Rough figures, taken from calculations and perturbed at random

approximate HSE06 run on HfZrO4 [Pc], Sr on Hf's site next to a vacancy of O, an ordered alloy finished: E_bind (energy cost of separating the pair) for Sr_Hf^2- + V_O^2- → (Sr_Hf-V_O)^4- = -0.39 eV
approximate HSE06 run on 4H-silicon carbide, P_Si-Ga_Si complex finished: E_bind (energy cost of separating the pair) for neutral defects = 3.85 eV